LaO(OH)·H2O in Cmc2_1 by ML-r2SCAN+U+rVV10 => estimated energy gap 4.58 eV
Mg2HgO3 in Pmmn by ML-r2SCAN => average lattice thermal conductivity κL at 300 K without isotope scattering (Boltzmann transport equation, r2SCAN) 7.9 W/m-K
MgS0.25Se0.75/In0.5625Al0.4375As heterostructure on a (001) In0.375Al0.625As substrate by ML-HSE06 + spin-orbit coupling (remark: this method failed a lab check) => valence-band edge of MgS0.25Se0.75 above that of In0.5625Al0.4375As -1.80 eV
β-Al0.75In0.25GaO3/β-Al0.5In0.25Ga1.25O3 on β-Ga2O3(001) by an ML model of a dielectric-dependent hybrid + spin-orbit coupling (remark: this method failed a lab check) => valence-band edge of β-Al0.75In0.25GaO3 above that of β-Al0.5In0.25Ga1.25O3 -0.09 eV
SiB2O5 in P3_121, Si–B antisite pair, charge: 0 by ML-r2SCAN => E_f (close antisite pair) 1.98 eV
Hf10ON10 in R3m by ML-PBEsol => estimated energy gap 0.00 eV
ML WSSe (S side down) in contact with Hf(0001) by ML-r2SCAN+rVV10 => rigid work of separation 2.71 J/m²
CaAlB3O7 in P4_32_12 by ML-r2SCAN+U => heat of formation -2.96 eV/atom
K3LiU2S6 in P312 by ML-r2SCAN+rVV10 => shear modulus G 21.6 GPa
CaMg2N2 in P-3m1 by ML-r2SCAN, quasi-harmonic to first order => mean linear thermal expansion coefficient at 300 K from r2SCAN 10.8 10⁻⁶/K
a-Nb2Pr2O9/GaN heterojunction by ML-r2SCAN with hybrid band edges (remark: a learned potential made the glass; this method failed a lab check; 4f levels left out) => conduction-band edge of Nb2Pr2O9 above that of GaN 1.33 eV
amorphous Sb14Si15S71 by ML-r2SCAN+rVV10 (remark: a learned potential made the glass) => Young's modulus 13.6 GPa
hexagonal Be(0001) grown on orthorhombic Ca2Ga2O5(010) by ML-r2SCAN+rVV10 (remark: this method failed a lab check) => ideal work of separation 1.68 J/m²
Sr2Li3Ca4GeSb2S18 in R3m, neutral S vacancy, S-rich by ML-r2SCAN => energy of formation -0.26 eV
Zn3Ni in R-3m, (02-21) surface by ML-r2SCAN => work function 4.41 eV
amorphous Hf47Bi31Si22 oxynitride with 28% N by ML-r2SCAN+rVV10 (remark: a learned potential made the glass) => ΔEf -2.43 eV/atom
β-Al0.5Ga1.5O3/β-Al0.5In0.25Ga1.25O3 on β-AlIn0.25Ga0.75O3(001) by an ML model of a dielectric-dependent hybrid + spin-orbit coupling (remark: this method failed a lab check) => valence-band edge of β-Al0.5Ga1.5O3 above that of β-Al0.5In0.25Ga1.25O3 -0.05 eV
FeS2O6 in P-1, Cl_S by an ML model of the study of a defect (r2SCAN, against HSE06's band edges) (remark: further charges may be stable) => defect formation energy at mid-gap under the most favorable growth conditions 1.49 eV
K2NiS2 in C2/m by ML-r2SCAN+rVV10 => heat of formation -1.02 eV/atom
BGa2N3 in Pna2_1 by ML-r2SCAN+rVV10 => average lattice thermal conductivity κL at 300 K without isotope scattering (Boltzmann transport equation, r2SCAN) 53 W/m-K
Se impurity in Ni at T = 650 K by ML-r2SCAN => grain boundary segregation free energy -0.90 eV
MnCr2VTe6 (2-1-12) in P-31c by ML-r2SCAN => surface energy 0.46 J/m²
ZnSnP2 in I-42d, Zn vacancy, in the growth that favours it most by ML-r2SCAN with HSE06 band edges (remark: further charges may be stable) => formation energy with the Fermi level at midgap 1.84 eV
trigonal Ag2F(01-11) grown on orthorhombic NiGe(001) by ML-r2SCAN+rVV10 (remark: this method failed a lab check) => ideal work of separation 1.68 J/m²